Output of a DFT surrogate (not calculations).

Al₀.₇₅Ga₀.₂₅As₀.₈₁₂₅P₀.₁₈₇₅–InAlP (In content 31.25%) heterointerface grown on In₀.₈₇₅Al₀.₁₂₅As(001)
functional: ML-HSE06+SOC
remark: this method failed a lab check
hole barrier from Al₀.₇₅Ga₀.₂₅As₀.₈₁₂₅P₀.₁₈₇₅ into In₀.₃₁₂₅Al₀.₆₈₇₅P: 0.26 eV

Fe(110) [Im3̄m]/CuAlS₂(101) [I4̄2d] contact
functional: ML-r2SCAN+rVV10 with HSE06 band edges
remark: this method failed a lab check
Schottky barrier height for electrons: 1.60 eV

amorphous Si–Ta–O–N (28.6 at.% Si, 8.1 at.% Ta, 35.5 at.% O and 27.9 at.% N)
functional: ML-DFT (r2SCAN)
remark: a learned potential made the glass
static relative permittivity ε_r: 8.5

CaAu₂Al₂ (Pccm, orthorhombic)
functional: ML-DFT (r2SCAN)
shear elastic modulus: 30.9 GPa

ScB7N8 (Cm), Sm on Sc's site
functional: ML-r2SCAN with HSE06 band edges
remark: further charges may be stable; 4f levels left out
trap level E_t − E_v (+/0): 0.56 eV

Nd5RbTe4 (Immm), neutral Te vacancy, Te-rich
functional: ML-r2SCAN+rVV10
E_f: 4.27 eV

amorphous Si60Al40 oxynitride with 23% N
functional: ML-DFT (r2SCAN)
remark: a learned potential made the glass
static relative permittivity ε_r: 6.58

MgNb6Ni2O18 (C2/m)
functional: ML-r2SCAN+U and HSE06
static ε_r: 26.9

BaLa2Zn (P4/mmm), (101) surface
functional: ML-DFT (r2SCAN)
surface energy: 0.62 J m-2

SmNiBi (F-43m), Sn on Bi's site
functional: ML-r2SCAN with HSE06 band edges
remark: further charges may be stable; 4f levels left out
trap level E_t − E_v (0/-): 0.01 eV

film of Hf₃Sc on amorphous SiO₂
functional: ML-DFT (r2SCAN)
remark: a learned potential made the glass; this method failed a lab check
WF_eff: 3.52 eV

Ta₂Si(101) [I4/mcm]/LaCuOSe(101) [P4/nmm] contact
functional: ML-r2SCAN+rVV10 with HSE06 band edges
remark: this method failed a lab check
Schottky barrier height for electrons: 1.20 eV